Q: What does ML-r2SCAN+rVV10 shifted to the HSE06 gap give for B5H6Br2N2 (Cmce)?
A: The estimated absorption threshold measured from the band-gap energy is 0.218 eV.

Task: estimate the ML-r2SCAN shifted to the HSE06 gap result for Ba3Mg4NiSn4F24 (P3).
Answer: estimated absorption threshold measured from the band-gap energy 0.073 eV

Task: estimate the ML-r2SCAN+rVV10 shifted to the HSE06 gap result for RaAcCuTeSe2 (Pnma).
Answer: estimated absorption threshold measured from the band-gap energy 0.613 eV

Task: estimate the ML-r2SCAN+rVV10 shifted to the HSE06 gap result for TlCeAs2S7 (P21/c).
Answer: estimated absorption threshold measured from the band-gap energy 0.095 eV

Task: estimate the ML-r2SCAN+rVV10 shifted to the HSE06 gap result for C8H8Ag2O3 (P-1).
Answer: estimated absorption threshold measured from the band-gap energy 0.184 eV

Task: estimate the ML-r2SCAN+rVV10 shifted to the HSE06 gap result for C14H10Br2N2 (P21/c).
Answer: estimated absorption threshold measured from the band-gap energy 0.067 eV

Task: estimate the ML-r2SCAN+rVV10 shifted to the HSE06 gap result for C6H6Cl4O3Sr (P-1).
Answer: estimated absorption threshold measured from the band-gap energy 0.071 eV

Task: estimate the ML-r2SCAN+rVV10 shifted to the HSE06 gap result for Ba4As2BrCl (P2/m).
Answer: estimated absorption threshold measured from the band-gap energy 0.051 eV